| Crystal | Symmetry | Theory | Volume-normalised absorption cross-section of a small spherical particle in water over 400–700 nm [μm²/μm³] |
|---|---|---|---|
| hexagonal HfTh2Zr5AuN6 | P-6m2, no. 187 | ML-r²SCAN | 21.4 |
| InGa12Al6 | R-3m | ML-r²SCAN | 4.21 |
| SrMgGaSi2 | I-4m2 | ML-r²SCAN | 10.9 |
| trigonal YScInGe12Pt9Au | P-3m1, no. 164 | ML-r²SCAN | 13.9 |
| cubic HfTi7C8 | Fm-3m, no. 225 | ML-r²SCAN | 12.9 |
| tetragonal Ca2Ga4Si3 | I-4m2, no. 119 | ML-r²SCAN | 10.2 |
| LuPdAl | P-62m | ML-r²SCAN | 19.6 |
| Nb4FeRh3 | Pmmm | ML-r²SCAN | 10.7 |